# Values estimated by a neural network

When single-layer tin disulfide on a tin(100) electrode is calculated with ML-r²SCAN+rVV10, the work of separation without relaxation is 0.4 J m⁻².
We ran ML-r²SCAN+rVV10 on single-layer arsenene on a cadmium(101̄0) electrode and found that its work of separation without relaxation is 0.4 J m⁻².
When single-layer tin monosulfide on a rhodium(111) electrode is calculated with ML-r²SCAN+rVV10, the work of separation without relaxation is 2.0 J m⁻².
We ran ML-r²SCAN+rVV10 on monolayer WSSe (S side down) on Td-WTe2 and found that its work of separation without relaxation is 0.3 J m⁻².
When monolayer MoSi2N4 on TaN(110) is calculated with ML-r²SCAN+rVV10, the work of separation without relaxation is 1.1 J m⁻².
When monolayer PbI2 on Nb(110) is calculated with ML-r²SCAN+rVV10, the work of separation without relaxation is 2.3 J m⁻².
We ran ML-r²SCAN+rVV10 on single-layer germanium selenide on an osmium(101̄0) electrode and found that its work of separation without relaxation is 3.7 J m⁻².
We ran ML-r²SCAN+rVV10 on monolayer PdSe2 on ZrSiS and found that its work of separation without relaxation is 0.3 J m⁻².
We ran ML-r²SCAN+rVV10 on single-layer platinum diselenide on an aluminum(110) electrode and found that its work of separation without relaxation is 0.8 J m⁻².
When single-layer tungsten disulfide on a zirconium silicon sulfide electrode is calculated with ML-r²SCAN+rVV10, the work of separation without relaxation is 0.3 J m⁻².
When monolayer HfS2 on Ti(0001) is calculated with ML-r²SCAN+rVV10, the work of separation without relaxation is 3.2 J m⁻².
We ran ML-r²SCAN+rVV10 on single-layer bismuth selenide on a cobalt(0001) electrode and found that its work of separation without relaxation is 1.9 J m⁻².
We ran ML-r²SCAN+rVV10 on single-layer tin disulfide on an aluminum(100) electrode and found that its work of separation without relaxation is 7.5 J m⁻².
When single-layer palladium disulfide on a titanium carbide (100) electrode is calculated with ML-r²SCAN+rVV10, the work of separation without relaxation is 0.6 J m⁻².
When single-layer tin monosulfide on an antimony(0001) electrode is calculated with ML-r²SCAN+rVV10, the work of separation without relaxation is 0.3 J m⁻².
We ran ML-r²SCAN+rVV10 on single-layer bismuth telluride on a rhenium(0001) electrode and found that its work of separation without relaxation is 1.7 J m⁻².